Predictions of a model fitted to DFT for known or invented materials (not calculations).

ML-r²SCAN gives a La₂Sb/F-terminated diamond (110) stack an interfacial energy γ of -5.2 J m-2. ML-r²SCAN predicts that a Ru₂Si/ZnO (101̄0) stack has an interfacial energy γ of 1.4 J m-2. ML-r²SCAN predicts that a NiSi/GaAs (110) stack has an interfacial energy γ of 1.3 J m-2. ML-r²SCAN predicts that a RuO₂/GaSb (001) stack has an interfacial energy γ of -2.1 J m-2. ML-r²SCAN gives TiIr on diamond(110) an interfacial energy γ of 3.3 J m-2. ML-r²SCAN gives a Ru/H-terminated diamond (110) stack an interfacial energy γ of 2.2 J m-2. ML-r²SCAN predicts that a PdCoO₂/CdSe (0001) stack has an interfacial energy γ of -1.1 J m-2. ML-r²SCAN predicts that VFe on AlGaN2(0001) has an interfacial energy γ of 1.8 J m-2. ML-r²SCAN predicts that Ti3Rh5 on InAlP2(001) has an interfacial energy γ of 0.5 J m-2. ML-r²SCAN predicts that a Co₂B/α-Ga₂O₃ (112̄0) stack has an interfacial energy γ of 1.7 J m-2. ML-r²SCAN gives RhGe on H-terminated diamond(001) an interfacial energy γ of 1.5 J m-2. ML-r²SCAN gives ScPd2Ga on GaN(10-10) an interfacial energy γ of 0.4 J m-2. ML-r²SCAN predicts that a Mo₃Ga/SiGe (110) stack has an interfacial energy γ of 1.2 J m-2. ML-r²SCAN predicts that CaGe2 on Ga2AsP(001) has an interfacial energy γ of -0.2 J m-2. ML-r²SCAN predicts that ZrMo2 on 6H-SiC(000-1) has an interfacial energy γ of 0.5 J m-2. ML-r²SCAN predicts that Nb3Sb on Ge(001) has an interfacial energy γ of 0.8 J m-2. ML-r²SCAN gives a Pt₃Te₄/InP (001) stack an interfacial energy γ of 0.5 J m-2. ML-r²SCAN predicts that a MgRh/ZnO (0001) stack has an interfacial energy γ of 0.0 J m-2. ML-r²SCAN gives Rh2Sb on GaAs(001) an interfacial energy γ of 0.6 J m-2. ML-r²SCAN gives LaGa2 on N-terminated diamond(111) an interfacial energy γ of 4.1 J m-2. ML-r²SCAN predicts that a ZrPt₃/InAlP₂ (110) stack has an interfacial energy γ of 0.7 J m-2. ML-r²SCAN gives ZrCr2 on GaAs(001) an interfacial energy γ of -0.1 J m-2. ML-r²SCAN predicts that a VNi₂/ZnO (0001̄) stack has an interfacial energy γ of 0.2 J m-2. ML-r²SCAN gives Pb on InAlAs2(001) an interfacial energy γ of 0.5 J m-2.